Predictions of a model fitted to DFT for known or invented materials (not calculations):

1. hexagonal LuIr2Cu3 (11-22) (space group P6/mmm): ML-r2SCAN+rVV10 workfunction 4.45 eV
2. monoclinic InTe2 (space group C2/m), In–Te antisite pair, charge: 0: ML-r2SCAN+rVV10 site-exchange energy for two neighboring atoms 1.54 eV
3. tetragonal Mn2Pt8P (212) (space group P4/mmm): ML-RPBE OH adsorption energy (RPBE) 0.01 eV
4. MnAlCrO4 (space group P4122): ML-HSE06 high-frequency dielectric constant 3.82
5. monoclinic Li2Y3TiSn2C2 (space group Cm): ML-r2SCAN intraband plasma frequency 2.61 eV
6. tetragonal TiPt12In3 (space group P4/mmm): ML-r2SCAN intraband plasma frequency 3.45 eV
7. hexagonal MnRu4AlB2 (10-10) (space group P-6m2): ML-r2SCAN surface energy σ 2.32 J m⁻²
8. cubic CdS(110)/hexagonal perovskite Ba5Nb4O15(0001) interface: ML-r2SCAN+rVV10 with HSE06 band edges hole barrier from CdS into Ba5Nb4O15 1.11 eV
9. tetragonal BeZnGe2As4 (space group I-4), vanadium-for-zinc substitution: ML-HSE06 (remark: further charges may be stable) ε(+1/0) − E_v 0.50 eV
10. Sr3Co on amorphous ZrO2 with 7 O/nm² between them: ML-r2SCAN (remark: a learned potential made the glass; this method failed a lab check) effective work function (EWF) 3.53 eV
11. triclinic Gd6RuCl10 (space group P-1): ML-HSE06 estimated energy band gap 0.73 eV
12. rhombohedral LiMgAlH6 (space group R3): ML-r2SCAN elastic shear modulus 34.8 GPa